# ML estimates for materials that may not exist

| Compound | Method | Remark | Modulus of elasticity in tension [GPa] |
|---|---|---|---|
| a-Si0.44Sn0.37Ta0.12Al0.07Ox | ML-r2SCAN+rVV10 | a learned potential made the glass | 81 |